Surrogate-model predictions

monoclinic HfO2, Br substituting for O next to Nb in place of one Hf atom; estimated HSE06 (remark: shallow levels aren't counted); +4/+2 level, VBM-referenced 0.56 eV